Estimated by a model fitted to DFT

trigonal TiSe2(0001) on hexagonal LiO(10-12) was studied in ML-predicted r²SCAN+rVV10 (remark: this method failed a lab check: work of separation), where its work of separation equals 0.5 J/m2. orthorhombic ZrGe2(001) on orthorhombic La3TaO7(100) was studied in ML-predicted r²SCAN+rVV10 (remark: this method failed a lab check: work of separation), where its work of separation equals 1.6 J/m2. Ce(111) on CaWO4(112) (scheelite structure) was studied in ML-predicted r²SCAN+rVV10 (remark: this method failed a lab check: a work of adhesion's change between two substrates), where its work of separation equals 1.4 J/m2. the HfSiO4(100)–Ir(001) interface was studied in ML-predicted r²SCAN+rVV10 (remark: this method failed a lab check: a work of adhesion's change between two substrates), where its work of separation equals 1.1 J/m2. Within ML-predicted r²SCAN+rVV10, rhombohedral Sb(0001) on tetragonal TiAl3(112) is found to have a work of separation of 1.1 J/m2. cubic AuZn(111) on trigonal Se(10-10) was studied in ML-predicted r²SCAN+rVV10 (remark: this method failed a lab check: work of separation), where its work of separation equals 1 J/m2. CuZn(110) on BaF2(111) (fluorite structure) was studied in ML-predicted r²SCAN+rVV10 (remark: this method failed a lab check: a work of adhesion's change between two substrates), where its work of separation equals 0.4 J/m2. β-W(110) on tetragonal Ta5Si3(110) was studied in ML-predicted r²SCAN+rVV10, where its work of separation equals 6.1 J/m2. Within ML-predicted r²SCAN+rVV10, Pna21 ZnGeN2(010) on P4/nmm CaHCl(001) is found to have a work of separation of 0.9 J/m2. tetragonal Ta2Si(101) on rhombohedral MoB2(10-14) was studied in ML-predicted r²SCAN+rVV10, where its work of separation equals 4.3 J/m2. P213 RhSi(100) on I4/mcm Co2B(101) was studied in ML-predicted r²SCAN+rVV10, where its work of separation equals 3.7 J/m2. Within ML-predicted r²SCAN+rVV10, hexagonal InGaO3(0001) on cubic CdS(110) is found to have a work of separation of 1.2 J/m2. Pm-3m YbIn(111) on I4/mcm CoSn2(110) was studied in ML-predicted r²SCAN+rVV10, where its work of separation equals 2.6 J/m2. cubic Ta3Al2C(110) on cubic CsPbF3(110) was studied in ML-predicted r²SCAN+rVV10 (remark: this method failed a lab check: work of separation), where its work of separation equals 1.7 J/m2. P213 RuGe(110) on F-43m Li2AgSb(110) was studied in ML-predicted r²SCAN+rVV10, where its work of separation equals 1.6 J/m2. fluorite-type NiSi2(111) on trigonal PtSe2(0001) was studied in ML-predicted r²SCAN+rVV10, where its work of separation equals 1 J/m2.